Machine-learning estimates, not calculations

We ran ML-HSE06 hybrid DFT on a Sc–Ca defect pair (Sc(Zn)–Ca(Zn)) in sphalerite (zinc monosulfide) and found that its Eb for Ca(Zn)^0 + Sc(Zn)^0 -> (Ca(Zn)-Sc(Zn))^0 (positive means attraction) is 0.1 eV.

When a P–Fe defect pair (P(Ga)–Fe(Ga)) in gallium mononitride (GaN) is calculated with ML-predicted HSE06 hybrid DFT, the Eb for Fermi energy at the valence band edge (positive means attraction) is 0.06 eV.